Compound & Symmetry & Theory & Result \\
\hline
Al$_{2}$S$_{4}$Yb & Cccm, no. 66 & ML-DFT-r2SCAN & high-frequency dielectric constant ε$_{∞}$ (r2SCAN) 5.20 \\
F$_{4}$Na$_{2}$Zn & Pnma, no. 62 & ML-DFT-r2SCAN & ion-clamped dielectric constant 1.91 \\